Approximate values from a learned model for known or invented materials.

Formula, Space group, Theory, B0 [GPa]
Mn2WO6, C2/m, ML-r2SCAN+U, 130
lanthanum chloromolybdate, "P21/c, monoclinic", ML-r²SCAN, 65
scandium rhodium palladium germanide (ScRhPdGe), "Pmmm, orthorhombic", ML-r²SCAN, 161
Ta2Co3Ge2, R3m, ML-r²SCAN, 212
beryllium thorium carbide (Be8ThC9), "P-31m, trigonal", ML-r²SCAN, 189
BaRh2CP, I4mm, ML-r²SCAN, 108
LaYCu2Bi4 intermetallic, "P4mm, tetragonal", ML-r2SCAN+rVV10, 67
Ca2LiMn2NaO24P6V4, "P1, triclinic", ML-r2SCAN+U, 105